Surrogate-model predictions

| compound | method | remark | work of separation [J/m²] |
|---|---|---|---|
| CoAl(110) deposited on ScB2(10-11) | estimated r2SCAN+rVV10 | - | 3.6 |
| Cu(111)/PbWO4(001) interface | estimated r2SCAN+rVV10 | this method failed a lab check: a work of adhesion's change between two substrates | 0.8 |
| NbGa3(101) deposited on cubic CuI(110) | estimated r2SCAN+rVV10 | this method failed a lab check: work of separation | 1.1 |
| KI(100) deposited on trigonal GeO2(10-11) | estimated r2SCAN+rVV10 | - | 0.4 |
| HfN(100) deposited on IrSi(101) | estimated r2SCAN+rVV10 | - | 2.7 |
| P42/n Hf3Ge(100) on P4/nmm SnO(001) | estimated r2SCAN+rVV10 | this method failed a lab check: work of separation | 1.3 |
| AgAlSe2(110) deposited on MgMoO4(110) | estimated r2SCAN+rVV10 | - | 0.6 |
| ThP(100) deposited on LaRh2(100) | estimated r2SCAN+rVV10 | - | 2.6 |
| Ia-3 Mg3P2(110) on F-43m TaRuSb(110) | estimated r2SCAN+rVV10 | - | 2.1 |
| FeNi(100) deposited on cubic CdS(100) | estimated r2SCAN+rVV10 | this method failed a lab check: work of separation | 2 |
| tetragonal PbTiO3(100) deposited on LaAsTe(001) | estimated r2SCAN+rVV10 | - | 1.5 |
| Au(111) deposited on Sc5Si3(10-10) | estimated r2SCAN+rVV10 | - | 3.5 |
| SiC(100) [F-43m] deposited on P(010) | estimated r2SCAN+rVV10 | - | 2.5 |
| ZrGe2(021) deposited on InGaAs2(100) [zincblende (110)] | estimated r2SCAN+rVV10 | this method failed a lab check: work of separation | 1 |
| TiN(100) deposited on GaSb(110) | estimated r2SCAN+rVV10 | this method failed a lab check: work of separation | 0.7 |
| Fe(110) deposited on Y2BiO2(101) | estimated r2SCAN+rVV10 | - | 1.8 |